The numbers that follow are not calculations or measurements: all are machine-learned estimates of what the specified method would give. Some random noise has been added.

For the pair binding energy (energy of the isolated neutral defects minus that of the neutral pair) for the 1NN complex of Pd at a site normally held by Ge with the V_Ge defect in SiGe, ordered as zinc blende (the real alloy is random), the estimated HSE06 value is 2.2 eV.
For reference, the estimated HSE06 total association energy (energy released when the vacancy and all dopants come together, all species neutral) for a vacancy whose nearest neighbours include one Ga and one P in silicon is 3.31 eV.
The estimated HSE06 functional places the defect-pair binding energy for SiGe containing the Re-on-Ge substitution and the Zr interstitial as nearest neighbours (remark: all defects neutral) at 2.5 eV.
Estimated HSE06 puts the defect-pair binding energy for the nearest-neighbour configuration of interstitial Pd and one Mo atom in an interstitial position in silicon (remark: all defects neutral) at 0.97 eV.
For a system consisting of a cluster of three Be substituted next to a vacancy in silicon, the estimated HSE06 overall cluster binding energy (all species neutral, positive when more stable than the fully separated parts) is 4.3 eV.
Using estimated HSE06, we find that the pair binding strength (energy by which the neutral pair lies below its separate neutral constituents) for a pair of adjacent defects in SiGe (F-43m) comprising P on the Ge sublattice and Zn on the Ge sublattice is about 1.0 eV.
Next is Ge containing interstitial F attached to a complex of one vacancy and one Te on adjoining lattice sites (remark: all defects neutral), where estimated HSE06 puts the stepwise interstitial binding energy at 1.60 eV.
The estimated HSE06 prediction for the neutral binding energy (referenced to the two isolated neutral defects, positive if pairing is favoured) of a single Ni atom replacing Si and the Fe_i defect on neighbouring sites in silicon is about 1.3 eV.
The estimated HSE06 data give the neutral-state binding energy for the Ti-on-Ge substitution next to a single Zn interstitial in Ge as 0.9 eV.
In this work, the incremental interstitial binding energy for one Na atom in an interstitial position trapped by the C4V cluster in Si (Fd-3m) (remark: all defects neutral) at the estimated HSE06 level is 4.6 eV.
Based on estimated HSE06, the overall binding energy for the AlSn2V complex in Si (remark: all defects neutral) is estimated at 3.13 eV.
Applied to a vacancy with two Bi and one C on neighbouring lattice sites in Ge (Fd-3m), estimated HSE06 gives the total neutral-cluster binding energy as 4.1 eV.
